At the ML-r²SCAN level, Sr$_8$Mg$_2$Au (No. 12) shows an energy of formation including the spin-orbit interaction of -0.1 eV/atom.
At the ML-HSE06+D3 level, CuNbF$_8$ (No. 2) shows a net spin moment of 0.00 μB per atom.
According to ML-r²SCAN, MgAg$_2$TiS$_4$ (No. 121) has a mean energy of the longitudinal polar phonons of 38 meV.
At the ML-r²SCAN level, Dy$_3$Sc$_2$Ga$_3$O$_{12}$ (No. 1) shows a v$_m$ of 3.9 km/s.
At the ML-r²SCAN level, La$_4$PNSe$_2$ (No. 10) shows a modulus of elasticity in tension of 114 GPa.
According to ML-r²SCAN+rVV10, CaSbTeSe (R3m) has a dip reflectance of 32 %.
According to ML-r²SCAN+rVV10, Ni(111) on InTaO4(010) (wolframite structure) has an interfacial distance of 1.8 angstrom.
At the ML-r²SCAN level, LaMgAg$_2$Si$_2$ (No. 164) shows an imaginary part of the interband dielectric function at 1.25 eV of 15.
According to ML-r²SCAN, Mn$_5$TeBi$_2$ (No. 140) has a VLT (10 nm film) of 28 %.
According to ML-r²SCAN shifted to the HSE06 gap+SOC, tetragonal PbCe2S4 (I-42d, #122) has an optical absorption edge at 10 μm⁻¹ (direct transitions only) of 3.4 eV.
According to ML-r²SCAN, Cu2PtSe4 (P-1) has an imaginary part of the interband dielectric function at 3 eV of 8.
At the ML-r²SCAN level, Mg2Cr9Ga3Ru4O30 (P4mm) shows a FM stabilisation energy against the most favourable competing order of -41 meV per magnetic atom.